Values estimated by a neural network (not calculations).

| Compound | Theory | Remark | W_sep [J/m^2] |
|---|---|---|---|
| C2/c Ba2ZnO3(001) on F-43m InP(110) | ML-r2SCAN+rVV10 | this method failed a lab check | 0.94 |
| P4/nmm SrTiN2(001) on P21/m HfS3(001) | ML-r2SCAN+rVV10 | this method failed a lab check | 0.60 |
| BaTe(100) (Fm3̄m)/Ar(110) (Fm3̄m) | ML-r2SCAN+rVV10 | this method failed a lab check | 0.14 |
| C(111) (Fd3̄m)/Pr₂O₃(0001) (P3̄m1) | ML-r2SCAN+rVV10 | this method failed a lab check | 2.63 |